Estimated by a model fitted to DFT

We ran ML-estimated r²SCAN+rVV10 on cubic TiN(100)/tetragonal MgGeP₂(101) (remark: this method failed a lab check: work of separation) and found that its work of separation per unit area is 0.9 J m⁻².